Estimates from a network trained on simulations for materials that may not exist (not first-principles results):

## Mg2AgCu3O6 (C2/m)
ML-r²SCAN, from the Fermi surface results
mean plasma energy ħω_p: 1.58 eV

## Ta₉Mn₂NiPd₄W₈ (No. 164)
ML-r2SCAN results
plasma frequency ωp: 2.66 eV